* Gd2BiO6 [Cmm2]: ML-r2SCAN meta-GGA reflectance in the transparent region below the gap 0.187
* NbTaAg6Se8 [P-4m2]: ML-r2SCAN and r2SCAN+rVV10 reflectance in the transparent region below the gap 0.154
* AgTi4LiO9 [C2/c]: ML-r2SCAN meta-GGA reflectance in the transparent region below the gap 0.149
* CaC2Se2N2 [R3c]: ML-r2SCAN meta-GGA reflectance in the transparent region below the gap 0.097
* U2Li2SiO8F2 [I4_1/amd]: ML-r2SCAN meta-GGA reflectance in the transparent region below the gap 0.079
* Nb4Na2O11 [C2/m]: ML-HSE06 hybrid DFT reflectance in the transparent region below the gap 0.120
* GaAuO3 [Pnma]: ML-r2SCAN+U and HSE06 reflectance in the transparent region below the gap 0.162
* Hf2N2S [P-3m1]: ML-r2SCAN meta-GGA reflectance in the transparent region below the gap 0.228
* LiSrVO4 [Cmcm]: ML-r2SCAN meta-GGA reflectance in the transparent region below the gap 0.086
* AlCuTeS [I2_12_12_1]: ML-r2SCAN meta-GGA reflectance in the transparent region below the gap 0.216
* In2GaYO6 [R3]: ML-HSE06 hybrid DFT reflectance in the transparent region below the gap 0.110
* K3HoCl6 [P21/c]: ML-r2SCAN and r2SCAN+rVV10 reflectance in the transparent region below the gap 0.0515